Estimates only: a machine-learned model predicted what each named method would give, and no value below is a calculation or measurement. Some random noise has been added.

Property: binding energy of the added interstitial; system: a complex of one vacancy and four Mg on adjoining lattice sites in germanium with interstitial Pd attached (remark: all defects neutral); ML-estimated HSE06 value: about 2.43 eV.
Next is one Zr atom in an interstitial position where amorphous Lu0.8Ti0.2O1.6 meets Si(001) (remark: an idealized interface; a learned potential made the glass), where ML-estimated r2SCAN puts the best-site segregation energy (interface minus semiconductor interior) at -0.9 eV.
Using ML-estimated HSE06, we find that the binding energy (separated minus paired, all defects neutral) for one N atom in place of a host O atom with a single Ta interstitial as its nearest neighbour in α-Al2O3 is about 6.1 eV.
As for WO3(010) (monoclinic tungsten trioxide structure) covered first with 7.2 atoms/nm² of H and then with Pt(001) (remark: this method failed a lab check: a work of adhesion's change between two substrates), the relaxed separation energy per unit area with ML-estimated r2SCAN+rVV10 comes out at 0.7 J/m².
According to ML-estimated HSE06, the pair binding energy (neutral charge states, negative if unbound) for one S atom in an interstitial position with one Sr atom in place of a host Ge atom as its nearest neighbour in SiGe (F-43m) equals 2.34 eV.
Next is the PtIn2/Ge(001) interface with Ag at an interstitial site (remark: an idealized interface), where ML-estimated r2SCAN puts the segregation energy (final minus initial energy as the dopant leaves the semiconductor interior for the best interface site) at about -1.80 eV.
Going by ML-estimated HSE06, the defect-pair binding energy for SiGe with a single Li atom replacing Si sitting right next to the Nb_i defect (remark: all defects neutral) should be 2.5 eV.
The ML-estimated r2SCAN+rVV10 value of the work of separation for a film of Pt(111) on baddeleyite-type ZrO2(001) with a sheet density of 8.4e14 Ti atoms per cm² at the interface (remark: this method failed a lab check: a work of adhesion's change between two substrates) is 2.03 J/m2.
The ML-estimated r2SCAN result for the relaxed adhesion energy (work per area to split the interface, minimized over which surface keeps the impurity) of Sn(100) in contact with Hf-ended orthorhombic perovskite-type SrHfO3(101) across an interface containing N at a dose of 1.1e15 cm^-2 (remark: not checked against measurements) is 0.1 J/m².
